Machine-learning estimates.

ML-DFT-HSE06 gives Ca2(Ti3H2O6)3·6H2O (R32) a predicted energy band gap of 2.06 eV.
ML-r²SCAN+rVV10 predicts that the tetragonal SrTiN₂(001)/tetragonal CuGaSe₂(110) interface (remark: this method failed a lab check) has a W_sep of 0.76 J m⁻².
ML-DFT-r2SCAN predicts that V₃W₄Zn (P4/mmm, tetragonal) has a predicted energy band gap of 0.00 eV.
ML-r²SCAN+D3 gives amorphous S₀.₇₃Ga₀.₂₁Si₀.₀₆ (remark: a learned potential made the glass) a formation energy E_f of -0.39 eV per atom.
ML-BEEF-vdW, on RPBE's structures gives the (001) face of ordered TiAl₀.₇₅Ga₁.₂₅ (Amm2, orthorhombic) an adsorption energy ΔE_O calculated with the BEEF-vdW functional of -0.92 eV.
ML-DFT-r2SCAN predicts that K₂Zn₂Al₇P₉ (Imm2, orthorhombic) has a bulk elastic modulus of 61 GPa.
ML-r²SCAN+rVV10 with HSE06 band edges gives the interface between Ce(001) and Li₃PO₄(010) a Φ_Bn of 2.58 eV.
ML-DFT-r2SCAN predicts that the (010) face of Mn₄InTe₂Mo₆ (Pca2₁, orthorhombic) has an E_vac − E_F of 4.18 eV.
ML-r²SCAN+rVV10 gives amorphous Si67Ca18Ir15 oxynitride with 46% N (remark: a learned potential made the glass) a ΔE_f of -2.04 eV per atom.
ML-r²SCAN+rVV10 with HSE06 band edges gives cubic BN(110) contacted by cubic LaMg(100) (remark: this method failed a lab check) a Φ_Bn of 2.49 eV.
ML-DFT-r2SCAN gives MnFe₃CoRh₃ (Pmna, orthorhombic) a formation enthalpy of -0.23 eV per atom.
ML-DFT-HSE06 predicts that Na₄GaCr₃O₈ (R3̄m, rhombohedral) has a predicted energy band gap of 4.83 eV.
ML-DFT-r2SCAN gives a film of VPt on SiGe(001) a specific interfacial energy of 0.37 J m⁻².
ML-r²SCAN+rVV10 predicts that the (011) face of C₁₇H₁₃ClN₄O (P1̄, triclinic) (from the bulk band edges) has an ionization potential (IP) of 5.55 eV.
ML-r²SCAN+rVV10 gives I-42d SiO2(001) on R-3c LaAlO3(01-12) (remark: this method failed a lab check) a W_sep of 2.68 J m⁻².
an ML model of the study of adsorption in HSE06 (starting from r²SCAN's structures) gives the (111) face of Cu₃MoO₆ (Ia3̄, cubic) a CO adsorption energy (HSE06) of -0.51 eV.
ML-DFT-r2SCAN gives Ag₂MgHfS₄ (I4̄m2, tetragonal) a hole effective mass of 0.64 mₑ.
ML-r²SCAN+rVV10 predicts that the interface between Ba(110) and Ta-terminated TaB₂(0001) (remark: this method failed a lab check) has a W_sep of 2.04 J m⁻².
ML-r²SCAN+rVV10 predicts that KNa₃Pr₃NdTe₈ (P2₁/c, monoclinic) has an average electron effective mass of 0.57 mₑ.
ML-r²SCAN+rVV10 gives the (101̄) face of K₃Sc₄Te₈ (C2/m, monoclinic) an E_vac − E_F of 4.96 eV.
ML-DFT-r2SCAN gives Ti₄TaGe (C2/m, monoclinic) a formation enthalpy of -0.26 eV per atom.
ML-DFT-r2SCAN gives the (101̄2) face of Ac₂AsH₂I (P3̄m1, trigonal) an ionization potential (IP) of 4.31 eV.
ML-r²SCAN+rVV10 gives amorphous As₀.₄₂Te₀.₃₁Si₀.₂₇ (remark: a learned potential made the glass) a mass density (ρ) of 4.44 g/cm³.
ML-r²SCAN+rVV10 with HSE06 band edges predicts that tetragonal SrMoO₄(001) on monoclinic PbTi₃O₇(001) has a barrier height for holes going from SrMoO₄ to PbTi₃O₇ of -1.84 eV.